| Formula | Space group | Functional | Electron band mass [m_e] |
|---|---|---|---|
| CrFe₂GeO₆ | P1 | ML-r2SCAN+U | 6.8 |